Output of a DFT surrogate (not simulated directly):

Formula & Space group & System & Functional & Result \\
\hline
sodium trichloride & R-3m & - & ML-r²SCAN+rVV10 & effective mass (holes) 2.9 m_e \\
C5H5BrCuN2O3 & I4/mmm & - & ML-r²SCAN+rVV10 & effective mass (holes) 7 m_e \\
RbBaRhCl6 & Ibam & - & ML-r²SCAN+rVV10 & effective mass (holes) 7 m_e \\
Ga3PO7 & R3m & - & ML-r²SCAN & effective mass (holes) 4 m_e \\
Ba3SrNb2S9 & P6_3/m & - & ML-r²SCAN & effective mass (holes) 1.7 m_e \\
silicon oxide phosphate & R-3 & - & ML-r²SCAN+rVV10 & effective mass (holes) 5 m_e \\
BaTb2Fe2Te7 & P42/mnm & - & ML-r²SCAN+U & effective mass (holes) 0.6 m_e \\
Se2H10O3Zn & P2_1/c & - & ML-r²SCAN+rVV10 & effective mass (holes) 4 m_e \\
GaRhSe3 & R-3 & - & ML-r²SCAN+rVV10 & effective mass (holes) 1.1 m_e \\
Ca3Mg3W2N8 & P-43m & carriers: holes & ML-HSE06 with spin-orbit coupling where it matters, averaged at 300 K & HSE06 mean hole effective mass mh* 3 m_e \\
Sr3TbTlZnS6 & Pmmm & - & ML-r²SCAN+rVV10 & effective mass (holes) 0.6 m_e \\
WO2(PtO3) & Cc & - & ML-r²SCAN & effective mass (holes) 1.7 m_e \\
Ba3Al2NiPtS6 & R-3m & - & ML-r²SCAN+rVV10 & effective mass (holes) 1.3 m_e \\
KRh(SO4)2 & P3 & - & ML-r²SCAN & effective mass (holes) 9 m_e \\
K2HfI4Br2 & C2/m & - & ML-r²SCAN+rVV10 & effective mass (holes) 1.0 m_e \\
ZnFeGaO4 & Imma & - & ML-r²SCAN+U & effective mass (holes) 2.0 m_e \\